Rb5FeNi6F20 (space group P4/mmm) by ML-r²SCAN+U -> energy separation to the next valence band of the same spin 0.02 eV
Li7AlIrPtO9 (space group C2) by ML-r²SCAN -> energy separation to the next valence band of the same spin 0.12 eV
C7H8CuN4Cl2 (space group P-1) by ML-r²SCAN+rVV10 -> energy separation to the next valence band of the same spin 0.04 eV
DyNpO4 (space group Cmmm) by ML-r²SCAN -> energy separation to the next valence band of the same spin 0.35 eV
CuAl8W7O32 (space group C2) by ML-r²SCAN+U -> energy separation to the next valence band of the same spin 0.42 eV
KCeO2Br (space group P-4m2) by ML-r²SCAN+U -> energy separation to the next valence band of the same spin 0.03 eV
CuV6N15 (space group P-1) by ML-r²SCAN+U -> energy separation to the next valence band of the same spin 0.14 eV
NaMgMnCl6 (space group C2) by ML-r²SCAN+U+rVV10 -> energy separation to the next valence band of the same spin 0.39 eV
BaCoO2 (space group I-42d) by ML-r²SCAN+U -> energy separation to the next valence band of the same spin 0.04 eV
Y3Fe3SbI4N6O22 (space group Pmm2) by ML-r²SCAN+U -> energy separation to the next valence band of the same spin 0.05 eV
LiCeVF6 (space group P42nm) by ML-r²SCAN -> energy separation to the next valence band of the same spin 0.00 eV
NaTl3Cu4Se2O12 (space group C2/m) by ML-r²SCAN -> energy separation to the next valence band of the same spin 0.01 eV